Surrogate-model predictions for known or invented materials (not simulated directly):

We ran ML-r2SCAN on a single S ↔ Se site swap in Cd5SeS4 (No. 139) (charge: 0) and found that its antisite pair formation energy (nearby sites) is -0.04 eV.